Estimated by a model fitted to DFT

When a rock-salt erbium arsenide (100)/cubic BaNbO3(100) stack is calculated with estimated r2SCAN+rVV10, the work of interfacial separation is 2.17 J/m².
We ran estimated r2SCAN+rVV10 on a tetragonal tantalum arsenide (101)/zircon-type yttrium orthovanadate (100) stack (remark: this method failed a lab check: work of separation) and found that its work of interfacial separation is 1.26 J/m².
We ran estimated r2SCAN+rVV10 on a cubic ZrMo2(100)/cubic scandium monoselenide (100) stack and found that its work of interfacial separation is 2.63 J/m².
When Fm-3m Co(111) on R-3m PtCoO2(0001) is calculated with estimated r2SCAN+rVV10, the work of interfacial separation is 5.65 J/m².
We ran estimated r2SCAN+rVV10 on Cu3Au(111) on MoN-ended MoN(11−20) (δ-MoN structure) (remark: this method has passed no lab check, and failed one on pairs that react) and found that its work of separation (WoS) is 2.76 J/m².
When a fcc rhodium(100)/orthorhombic YCuS2(100) stack is calculated with estimated r2SCAN+rVV10 (remark: this method failed a lab check: work of separation), the work of interfacial separation is 2.25 J/m².
We ran estimated r2SCAN+rVV10 on Fd-3m LaRh2(111) on Pm-3m TmIn3(111) and found that its work of interfacial separation is 2.48 J/m².
When an orthorhombic yttrium monosilicide (001)/orthorhombic Sr3As4(010) stack is calculated with estimated r2SCAN+rVV10 (remark: this method failed a lab check: work of separation), the work of interfacial separation is 1.03 J/m².
We ran estimated r2SCAN+rVV10 on Fm-3m Au(111) on P-3m1 CaMg2Bi2(0001) (remark: this method failed a lab check: work of separation) and found that its work of interfacial separation is 1.44 J/m².
We ran estimated r2SCAN+rVV10 on P63/mmc Ru2B3(10-12) on Fdd2 PtF4(110) (remark: this method failed a lab check: work of separation) and found that its work of interfacial separation is 2.49 J/m².
We ran estimated r2SCAN+rVV10 on an ε-GaSe(0001)/rhombohedral AgScO2(01-12) stack and found that its work of interfacial separation is 0.41 J/m².
When P63/mcm Hf5Al3N(10-10) on Pm-3m LaCd(100) is calculated with estimated r2SCAN+rVV10, the work of interfacial separation is 2.35 J/m².
We ran estimated r2SCAN+rVV10 on a cubic scandium trialuminide (110)/hexagonal LiPd(10-10) stack and found that its work of interfacial separation is 3.75 J/m².
We ran estimated r2SCAN+rVV10 on Pm-3n Mo3Ga(110) on Fm-3m Ag(110) and found that its work of interfacial separation is 3.33 J/m².
When a cubic zirconium nitride (100)/CaCu5-type ThIr5(0001) stack is calculated with estimated r2SCAN+rVV10, the work of interfacial separation is 3.85 J/m².
We ran estimated r2SCAN+rVV10 on an orthorhombic yttrium monosilicide (001)/hexagonal cadmium sulfide (10-10) stack (remark: this method failed a lab check: work of separation) and found that its work of interfacial separation is 1.17 J/m².
When a CrB-type tantalum monoboride (001)/rhombohedral bismuth(01-12) stack is calculated with estimated r2SCAN+rVV10, the work of interfacial separation is 2.22 J/m².
When lanthanum(001) on top of Ta-terminated ditantalum nitride (10−11) is calculated with estimated r2SCAN+rVV10 (remark: this method has passed no lab check, and failed one on pairs that react), the work of separation (WoS) is 3.22 J/m².
We ran estimated r2SCAN+rVV10 on a hexagonal manganese arsenide (10-11)/anti-ThCr2Si2-type Gd2BiO2(101) stack and found that its work of interfacial separation is 1.35 J/m².
When P63/mcm Hf5Ge3(10-10) on P42/mnm ZnF2(100) is calculated with estimated r2SCAN+rVV10 (remark: this method failed a lab check: work of separation), the work of interfacial separation is 2.65 J/m².
When a tetragonal lead titanate (210)/orthorhombic barium zinc fluoride (010) stack is calculated with estimated r2SCAN+rVV10, the work of interfacial separation is 0.9 J/m².
We ran estimated r2SCAN+rVV10 on an orthorhombic CaAg(001)/cubic SrN2O6(110) stack (remark: this method failed a lab check: work of separation) and found that its work of interfacial separation is 1.79 J/m².
When lanthanum(111) on top of lanthanum scandate (100) is calculated with estimated r2SCAN+rVV10 (remark: this method failed a lab check: a work of adhesion's change between two substrates), the work of separation (WoS) is 1.56 J/m².
We ran estimated r2SCAN+rVV10 on a fcc copper(110)/rhombohedral PdCoO2(0001) stack and found that its work of interfacial separation is 4.22 J/m².